ML estimates for known or invented materials (not first-principles results)

crystal & method & remark & work of separation [J/m^2] \\
\hline
B1 KI(100) with a rhombohedral MgCN₂(112̄0) overlayer & ML-r2SCAN+rVV10 & this method failed a lab check & 0.32 \\
monoclinic Ba₂ZnO₃(001) with a tetragonal Bi₂OS₂(001) overlayer & ML-r2SCAN+rVV10 & this method failed a lab check & 0.75 \\
cubic CrN(100) with a cubic TaN(100) overlayer & ML-r2SCAN+rVV10 & this method failed a lab check & 3.40 \\
tetragonal Ba₃In₂O₆(001) with a cubic ZrRu(100) overlayer & ML-r2SCAN+rVV10 & this method failed a lab check & 2.26 \\
P63/mmc TaS2(0001) on Pnma PtSi(101) & ML-r2SCAN+rVV10 & this method failed a lab check & 1.19 \\
hexagonal CaAgP(101̄0) with an orthorhombic Sc₂Te₃(001) overlayer & ML-r2SCAN+rVV10 & this method failed a lab check & 1.12 \\
α-W(110) with a tetragonal MgH₂(110) overlayer, coincidence cell 3 & ML-r2SCAN+rVV10 & this method failed a lab check & 2.26 \\
hexagonal InN(112̄0) with a CsCl-type ThTe(110) overlayer & ML-r2SCAN+rVV10 & this method failed a lab check & 2.28 \\
cubic Si(100) with an orthorhombic Pd₃Te₂(010) overlayer & ML-r2SCAN+rVV10 & this method failed a lab check & 2.46 \\
cubic Ar(100) with an orthorhombic BaPd(010) overlayer & ML-r2SCAN+rVV10 & this method failed a lab check & 0.12 \\
tetragonal PtS(112) with a cubic NbN(100) overlayer & ML-r2SCAN+rVV10 & this method failed a lab check & 1.87 \\
Fm-3m CaF2(111) on I41/a CaMoO4(001) & ML-r2SCAN+rVV10 & this method failed a lab check & 0.90 \\
I4/m Nb5Te4(100) on Pnma Sb2S3(100) & ML-r2SCAN+rVV10 & this method failed a lab check & 0.19 \\
Pm-3m AuZn(110) on Cmcm ScSe2(021) & ML-r2SCAN+rVV10 & this method failed a lab check & 1.02 \\
tetragonal CuInS₂(101) with a kesterite Cu₂ZnSnS₄(100) overlayer, coincidence cell 2 & ML-r2SCAN+rVV10 & this method failed a lab check & 1.08 \\
Fm-3m NaI(100) on Pmn21 Ag3PS4(100), fit 2 & ML-r2SCAN+rVV10 & this method failed a lab check & 0.33 \\
tetragonal MoO₂(101) with a tetragonal Ga₂AsP(100) [zincblende (110)] overlayer & ML-r2SCAN+rVV10 & this method failed a lab check & 1.18 \\
tetragonal NaMgAs(101) with a fcc Pb(110) overlayer, coincidence cell 3 & ML-r2SCAN+rVV10 & this method failed a lab check & 0.59 \\
cubic ScF₃(110) with an α-Ta(110) overlayer & ML-r2SCAN+rVV10 & this method failed a lab check & 1.23 \\
tetragonal CoPt(001) with a cubic CdSe(110) overlayer & ML-r2SCAN+rVV10 & this method failed a lab check & 1.95 \\
P63/mmc Ru(0001) on Pbcn MgNb2O6(100) & ML-r2SCAN+rVV10 & this method failed a lab check & 1.09 \\
orthorhombic BaSi₂O₅(100) with an α-Ta(100) overlayer & ML-r2SCAN+rVV10 & this method failed a lab check & 0.65 \\
monoclinic SrSiO₃(101̄) with a trigonal SrMg₂Sb₂(0001) overlayer & ML-r2SCAN+rVV10 & this method failed a lab check & 0.72 \\
P6/mmm HfB2(0001) on P-3m1 PtSe2(0001) & ML-r2SCAN+rVV10 & this method failed a lab check & 2.69 \\
spinel Co₃O₄(100) with a cation-ordered rock-salt Li₃NbO₄(100) overlayer & ML-r2SCAN+rVV10 & this method failed a lab check & 1.43 \\
cubic PbSe(110) with a fcc Au(110) overlayer & ML-r2SCAN+rVV10 & this method failed a lab check & 1.20 \\
rhombohedral Bi₂GeTe₄(0001) with a bcc V(100) overlayer & ML-r2SCAN+rVV10 & this method failed a lab check & 2.45 \\
cubic TiN(100) with a rhombohedral RbLuSe₂(101̄4) overlayer & ML-r2SCAN+rVV10 & this method failed a lab check & 0.71 \\
P63/mmc V2AlC(0001) on I-42d AgInS2(110) & ML-r2SCAN+rVV10 & this method failed a lab check & 3.04 \\
Pa-3 MgSe2(100) on I4/mmm Ba2ZnN2(001) & ML-r2SCAN+rVV10 & this method failed a lab check & 0.71 \\
tetragonal CuInSe₂(110) with an orthorhombic Y₃TaO₇(100) overlayer & ML-r2SCAN+rVV10 & this method failed a lab check & 0.95 \\
tetragonal KAgO(101) with a tetragonal TaO₂(100) overlayer & ML-r2SCAN+rVV10 & this method failed a lab check & 0.76 \\